Estimates from a network trained on simulations for real and hypothetical materials

At the ML-r2SCAN level, RhAl₇Y₂₄O₄₈ (No. 1) shows an estimated band-gap energy of 1.7 eV.